Properties predicted by machine learning for materials that may not exist (not simulated directly)

At the ML-r2SCAN level, the (113) face of TiMoSi4 in #123 shows a workfunction of 4.37 eV.